Neural-network predictions for materials that may not exist

Q: What does ML-r²SCAN give for Au5Sn on CdZnTe2(001)?
A: The interface energy is 0.32 J/m².

Q: What does ML-HSE06 give for a F_O center in ordered Hf0.5Zr0.5O2 (Cmmm) (remark: further charges may be stable)?
A: The transition level above valence band (0/-1) is 5.17 eV.

Q: What does ML-r2SCAN with HSE06's shift give for amorphous S88Na12 oxide (remark: a learned potential made the glass; this method failed a lab check)?
A: The estimated Tauc gap is 6.30 eV.

Q: What does ML-r²SCAN give for BaNi3P7 (Imm2)?
A: The bulk modulus is 102 GPa.

Task: estimate the ML-r²SCAN result for Mg6GaGe2 (P-62m).
Answer: bulk modulus 55 GPa

Q: What does ML-HSE06 give for RbCu3S2 (P-3m1)?
A: The electronic permittivity is 4.48.

Task: estimate the ML-r2SCAN+rVV10 with HSE06 band edges result for the MgGeAs2 (001) [I-42d]/CuBSe2 (101) [I-42d] interface, lattice match 2.
Answer: valence offset (film less substrate) 0.10 eV

Task: estimate the ML-r²SCAN result for La6SiO5 (C2/m).
Answer: plasma frequency 3.67 eV

Task: estimate the ML-r2SCAN+rVV10 result for non-crystalline Si67N17O9H7 (2.348 g/cc) (remark: a learned potential made the glass).
Answer: formation energy -0.49 eV/atom

Q: What does ML-r2SCAN+rVV10 give for non-crystalline 49ZrO2·34GeO2·17HfO2 (remark: a learned potential made the glass)?
A: The formation energy is -3.01 eV/atom.

Q: What does ML-HSE06 give for the (110) face of SrZn2(GaO3)2 (P2_12_12_1) (from the bulk band edges)?
A: The ionization potential is 7.18 eV.

Q: What does ML-HSE06 give for Ca6As8PdPt (C2/c)?
A: The estimated band gap is 0.00 eV.

Q: What does ML-r2SCAN+rVV10 give for amorphous Si44Ti42C14 at 2.334 g/cm³ (remark: a learned potential made the glass)?
A: The Young's modulus is 163 GPa.

Task: estimate the ML-r2SCANh result for magnesium tungsten oxide (MgWO4) (P2/c) (remark: without LO-TO splitting).
Answer: top optical phonon 934 cm⁻¹

Task: estimate the ML-r²SCAN result for Be solute in Ta at 550 K.
Answer: free energy of segregation to grain boundaries -1.79 eV

Q: What does ML-HSE06 give for non-crystalline Ge19Si23As32Te18Se8 (remark: a learned potential made the glass)?
A: The estimated gap without tail states is 1.61 eV.

Q: What does ML-r²SCAN give for Mn4AlB6 (Cmmm)?
A: The resistivity at 300 K is 36.3 μΩ cm.

Q: What does an ML model of the study of a defect (r2SCAN, against HSE06's band edges, with one trapped carrier's self-interaction removed) give for a Sm-for-Sc substitution in Sc$_3$TaO$_6$ (Ia$\bar{3}$) (remark: further charges may be stable)?
A: The defect's formation energy in mid-gap, under the growth that favours it is 0.36 eV.

Q: What does ML-r²SCAN give for the (Sc_Ca + Ca_Sc) defect complex in CaSc4Al5 (P4/mmm) (charge: 0)?
A: The energy to exchange two nearby atoms is 0.29 eV.

Q: What does ML-r²SCAN give for the (411) face of LiCa4RhAs2 (I4/mcm)?
A: The work function is 2.69 eV.

Q: What does ML-r2SCAN and r2SCAN+rVV10 give for KHoS2 (R-3m)?
A: The static permittivity is 10.9.

Task: estimate the ML-r²SCAN result for ThB2N (R-3m).
Answer: bulk modulus 200 GPa

Task: estimate the ML-r²SCAN result for Ca2RuIr3Ge4 (P-4m2).
Answer: estimated band gap 0.00 eV

Q: What does ML-r2SCAN+rVV10 give for non-crystalline Ge11As38Te37S14 (remark: a learned potential made the glass)?
A: The density is 4.82 g/cm³.

Q: What does ML-HSE06 give for YAu3S3 (P2/c)?
A: The electronic permittivity is 7.35.

Task: estimate the ML-r2SCAN with hybrid band edges result for amorphous Si0.8Al0.2O0.76N0.76 on GaN (remark: a learned potential made the glass; this method failed a lab check).
Answer: electron barrier 2.90 eV

Task: estimate the ML-r2SCAN+rVV10 result for amorphous Si66Lu30Sn4 oxynitride with 11% N (remark: a learned potential made the glass).
Answer: density 4.63 g/cm³

Q: What does ML-r2SCAN+U, without spin-orbit coupling, over all directions give for Bi2NiO6 (P4_2/mnm)?
A: The mean electron mass is 0.229 electron masses.

Task: estimate the ML-r2SCAN+rVV10 result for Sr10Am3Se8Cl3O5 (P4/nmm).
Answer: mean electron mass 9.2 electron masses

Task: estimate the ML-r2SCAN+U result for Sr3Cr2O8 (C222_1).
Answer: hole mass 7.7 m_e

Task: estimate the ML-r2SCAN with HSE06 band edges result for Nb3Ge on Ge(001) (remark: this method failed a lab check).
Answer: electron barrier 0.53 eV

Q: What does ML-r²SCAN give for a-HfSiO4 covered by Pt3Ni, with 7 O/nm² at the interface (remark: a learned potential made the glass; this method failed a lab check)?
A: The effective work function is 6.41 eV.